Calculated results with some random noise added

Task: estimate the approximate HSE06 result for La on Zr's site next to La on Zr's site in zircon-type ZrSiO4.
Answer: fixed-charge binding energy for La_Zr(-1) + La_Zr(-1) → La_Zr–La_Zr(-2) -0.13 eV

Q: What does approximate HSE06 give for an interstitial H atom adjacent to Sn on the Ga sublattice in β-Ga2O3?
A: The binding energy of the neutral pair is 0.08 eV.

Q: What does approximate HSE06 give for one Nb atom in place of a host Hf atom next to the Si-on-Hf substitution in m-HfO2?
A: The pair binding energy at total charge 0 is 0.65 eV.

Q: What does approximate HSE06 give for the Mg_Zn-Zn_Ga complex in InGaZnO4 (space group P2/m) (an ordered alloy)?
A: The binding energy at E_F = mid-gap is 0.12 eV.

Q: What does approximate HSE06 give for Ge substituting for Si in the first coordination shell of interstitial C in silicon?
A: The charge-neutral pair binding energy is 0.14 eV.

Q: What does approximate HSE06 give for a single O atom replacing C as a nearest neighbour of Ge occupying one Si site in 4H-SiC (space group P63mc)?
A: The E_B (neutral) is 0.25 eV.

Task: estimate the approximate HSE06 result for La substituting for Zr and Hf on the Zr sublattice on neighbouring sites in monoclinic ZrO2 (space group P21/c).
Answer: binding energy (attraction positive) for Hf_Zr(0) + La_Zr(-1) → Hf_Zr–La_Zr(-1) 0.31 eV

Task: estimate the approximate HSE06 result for the nearest-neighbour configuration of Mg on the Si sublattice and Sn occupying one Si site in α-quartz SiO2 (remark: the host may rearrange around Mg_Si–Sn_Si(+2); the host may rearrange around Mg_Si(+1); a lower state of Mg_Si(+1) may be missing).
Answer: binding energy (positive if they attract) (Fermi level at the valence band's top) 0.9 eV

Q: What does approximate HSE06 give for the nearest-neighbour pair of a single C atom replacing Al and N at a site normally held by O in α-Al2O3?
A: The binding energy (positive if they attract) (C_Al(-1) + N_O(-1) → C_Al–N_O(-2)) is 1.8 eV.

Q: What does approximate HSE06 give for a complex of titanium at a hafnium site and a V_Hf vacancy in hafnon, HfSiO4?
A: The binding energy of the neutral pair is 1 eV.

Task: estimate the approximate HSE06 result for gallium substituting for germanium next to interstitial lithium in alpha-Ge.
Answer: binding energy (positive if they attract) (Ga_Ge(-1) + Li_i(+1) → Ga_Ge–Li_i(0)) 0.52 eV

Task: estimate the approximate HSE06 result for the Mn_Ga-V_Ga pair in wurtzite GaN.
Answer: defect-pair binding energy for Mn_Ga(-1) + v_Ga(-2) → Mn_Ga–v_Ga(-3) 0.28 eV

Q: What does approximate HSE06 give for the Li_i defect with N substituting for O as its nearest neighbour in wurtzite ZnO (space group P63mc)?
A: The E_B (neutral) is 1.22 eV.

Task: estimate the approximate HSE06 result for a complex of substitutional F on the O sublattice and P at a Si site in sinoite (Si2N2O) (remark: the host may rearrange around F_O(0)).
Answer: fixed-charge binding energy for F_O(0) + P_Si(+1) → F_O–P_Si(+1) 1.34 eV

Q: What does approximate HSE06 give for the O_As-V_As pair in zinc-blende GaAs (remark: O_As–v_As(-2) can rearrange into a lower defect; the host may rearrange around O_As–v_As(-2); O_As–v_As can rearrange into a lower defect; the host may rearrange around O_As(-1); v_As can rearrange into a lower defect)?
A: The binding energy at E_F = the conduction band's bottom is 0.62 eV.

Q: What does approximate HSE06 give for a complex of N at a site normally held by O and the Ge_Y substitutional defect at nearest-neighbour separation in cubic Y2O3 (space group Ia-3)?
A: The binding energy (positive if they attract) (between neutral defects) is 3.37 eV.